| Compound | Functional | n-type barrier height [eV] |
|---|---|---|
| Pt (111) on an AlPO4 (10−12) substrate | ML-r2SCAN+rVV10 with HSE06 band edges | 3.7 |